ML-r²SCAN+rVV10 gives amorphous (HfO2)0.439(BaO)0.405(Nb2O5)0.156 (remark: a learned potential made the glass) a material density of 6.32 g/cm3.
ML-G0W0 with spin-orbit coupling gives Sc4In2O9 (P21/c) a predicted band gap Eg of 5.44 eV.
ML-DFT (r2SCAN) predicts that Ca2Os2Zr (I4/mmm) has a predicted band gap Eg of 0.00 eV.
ML-DFT (r2SCAN) predicts that AlCoTc6Ti4 (P-3m1) has a shear modulus G of 86 GPa.
ML-hybrid DFT (HSE06) gives a (113)-oriented AlCa2GeP surface (P21/m) (from the bulk band edges) an ionisation energy of 3.58 eV.
ML-r²SCAN+U predicts that NaO5PSn (P-1) (calculated at 300 K) has a kL (no isotope scattering) of 2.62 W/mK.
ML-r²SCAN+rVV10 predicts that amorphous In18Ge15Se67 (remark: a learned potential made the glass) has a material density of 4.80 g/cm3.
ML-DFT (r2SCAN) predicts that AcCSi3 (I-4) has a formation energy per atom of -0.26 eV/atom.
ML-r²SCAN+rVV10 predicts that CaCr4NaS8 (F-43m) has a bulk modulus B of 74 GPa.
ML-r²SCAN with HSE06 band edges predicts that interstitial Mg in KMgAs3O9 (P-6c2) (in the growth that favours it most) (remark: further charges may be stable) has a midgap formation energy of 1.64 eV.
ML-DFT (r2SCAN) predicts that MgScZn3 (Cmcm) has a shear modulus G of 39.1 GPa.
ML-r²SCAN+rVV10 with HSE06 band edges predicts that a rhombohedral SbI3(01-12)/tetragonal NbBO4(110) stack has a VBM of SbI3 relative to NbBO4 of 2.89 eV.
ML-DFT (r2SCAN) predicts that the neutral V_As defect in As2Nb3 (C2/m) (As-rich limit) has an energy of formation of 3.47 eV.
ML-HSE06 + SOC predicts that ZnxCd1−xSe (x = 0.375)/InP (substrate: GaP(001)) (remark: this method failed a lab check) has a CBM of InP relative to Zn0.375Cd0.625Se of 0.16 eV.
ML-DFT (r2SCAN) predicts that a (010)-oriented InSbTe surface (Cmcm) has an ionisation energy of 4.96 eV.
ML-r²SCAN+rVV10 predicts that CsGeP3SiSn (C2/m) (temperature: 300) has an isotopically pure average lattice thermal conductivity at room temperature (r2SCAN, BTE) of 1.83 W/mK.
ML-DFT (r2SCAN) gives HfIr2LaZn (I-4m2) an unscreened plasma frequency ωp from the r²SCAN functional of 3.65 eV.
ML-r²SCAN+rVV10 gives C9H15N9OAg (Cc) a shear modulus G of 6.2 GPa.
ML-DFT (r2SCAN) predicts that Co14Pt3Sc3Si2 (I-42m) has an average linear thermal expansivity at room temperature of 10.8 10⁻⁶/K.
ML-DFT (r2SCAN) predicts that Ni3Si2Sr (C2/m) has a predicted band gap Eg of 0.00 eV.
ML-hybrid DFT (HSE06) gives NaLiSb2S4 (C2) a predicted band gap Eg of 1.40 eV.
ML-DFT (r2SCAN) predicts that N2SnZn3 (P63/mmc) has a shear modulus G of 39.5 GPa.
ML-hybrid DFT (HSE06) gives the O_i defect in O2Pd2Ra (I41/amd) (remark: further charges may be stable) a (-/0) defect level above the top of the valence band of 1.20 eV.
ML-hybrid DFT (HSE06) predicts that the C_O defect in Be2MoO4 (C2/c) (remark: further charges may be stable) has a (-/0) defect level above the top of the valence band of 1.43 eV.
ML-r²SCAN+rVV10 predicts that tetragonal MnO2(100) with a hexagonal Ti(0001) overlayer (remark: this method failed a lab check) has a separation work of 6.34 J/m2.
ML-r²SCAN and r²SCAN+rVV10 gives K6MgSe4 (P63mc) a high-frequency dielectric constant of 3.42.
ML-hybrid DFT (HSE06) gives a (11-1)-oriented F5NiRh surface (C2/c) (from the bulk band edges) an ionisation energy of 8.45 eV.
ML-r²SCAN with HSE06 band edges predicts that the Mg_Ga defect in BBaF2GaO3 (P63/m) (defect formation energy minimized over growth conditions) (remark: further charges may be stable) has a midgap formation energy of 0.08 eV.
ML-DFT (r2SCAN) predicts that a neutral N vacancy in MoSi62N (R3m) (N-rich) has an energy of formation of 2.58 eV.
ML-r²SCAN+rVV10 with HSE06 band edges gives a tetragonal Pb2ZrTiO6(110) [perovskite (100)]/hexagonal MoTe2(0001) stack a VBM of Pb2ZrTiO6 relative to MoTe2 of -0.54 eV.
ML-r²SCAN+U gives F5K2Ti (Pnma) a bulk modulus B of 38.1 GPa.
ML-DFT (r2SCAN) predicts that Ba4In8Cu4AuSe3 (C2) has a predicted band gap Eg of 0.00 eV.